Calculated results with some random noise added

At the approximate HSE06 level, Lu on Hf's site next to S on O's site in m-HfO2 (remark: a level of Lu_Hf–S_O may be missing) shows a fixed-charge binding energy for Lu_Hf(-1) + S_O(+2) → Lu_Hf–S_O(+1) of 1.03 eV.